At the ML-r2SCAN+rVV10 with HSE06 band edges level, AlPO4(10−12) covered by Ta(110) shows an electron barrier of 2.82 eV.
At the ML-r2SCAN level, Sc3Ga5HfO14 [P321] shows an energy of formation of -2.86 eV/atom.
According to ML-r2SCAN+rVV10, amorphous Hf22Pb21.2O39.7N17 (remark: a learned potential made the glass) has a Young's modulus of 76 GPa.
According to ML-r2SCAN, the AlGaN2(000-1)–Rh2Si interface has an interface energy of 2.15 J/m².